Approximate values from a learned model:

At the ML-r²SCAN level, CaRu3Al (Cm, No. 8) shows a ⟨ε_2^inter⟩ (800–2500 nm) of 38.